Output of a DFT surrogate for real and hypothetical materials (not first-principles results):

| Compound | Space group | System | Functional | Migration barrier [eV] |
|---|---|---|---|---|
| Pb$_{3}$Ga$_{3}$Si$_{2}$SbO$_{14}$ | P321, no. 150 | vacancy-mediated Pb self-diffusion, ion charge: 2, path: the easiest | ML-r2SCAN on a learned potential's paths | 1.79 |
| ordered Mg$_{0.25}$Zn$_{0.75}$Te | Pmn2$_{1}$, no. 31 | Te hopping between interstitial positions, path: the easiest | ML-r2SCAN+rVV10 on a learned potential's paths | 0.21 |